Estimates from a network trained on simulations for real and hypothetical materials (not simulated directly).

LaSn$_{3}$(100) (Pm-3m)/AlN(10-10) (P6$_{3}$mc); ML-r2SCAN+rVV10 (remark: this method failed a lab check); interfacial work of separation: 1.6 J/m²
amorphous SiO$_{2}$/HfO$_{2}$ interface with 3.6×10¹⁴ niobium atoms per cm² added as an oxide layer; ML-DFT (r2SCAN) (remark: a learned potential made the glass; this method failed a lab check; the HfO2 is largely crystalline); shift in threshold voltage: -0.24 V